Estimates, from a fitted model

Columns: ML-estimated enthalpy of formation [eV per atom]; ML-estimated bulk modulus [GPa]
Sc5Cd3 (P63/mcm) -0.30 68
AlZn3 -0.06 78
As2Te -0.06 45.8
B3V -0.54 238
CoDyLa3Ni3Zn3 -0.32 69
AlSn2 -0.05 56
F4GdI -3.1 46.1
Br6FeSn2 -0.80 18.4
Al3HoMo6Sn2 -0.26 167
Ba3Cu2 -0.07 15.0
NaRb2ScI6 -1.6 13.2
AlN2Na3 -0.61 65
LaO (Pm-3m) -3.1 130
K0.98Tl0.02Si -0.13 17.2
FeKO8Se2 -1.2 33.1
YBa2Si3O9F -3.5 91
Cl6Cr2I3Rb3 -1.5 14.8
CSr2 -0.01 32.3
BrOTb -3.3 47.8
K2Se9Si4 -0.8 18.5
Hf2Ta -0.05 115
B2Nb2Rh -0.71 273
O3RhY -2.5 195
Ag2Hg3Se4 -0.20 42.4